Machine-learning estimates for possibly hypothetical materials (not calculations).

Ir2SbZn2 in Immm | ML-DFT (r2SCAN) | 633 nm reflectance: 50.8 %
Fe3GaV2 in P63/mmc | ML-DFT (r2SCAN) | 633 nm reflectance: 58.0 %
AlIn3Nb5Rh8Zn in P4/mmm | ML-DFT (r2SCAN) | 633 nm reflectance: 53.6 %
CuMgU in I-43m | ML-DFT (r2SCAN) | 633 nm reflectance: 64.5 %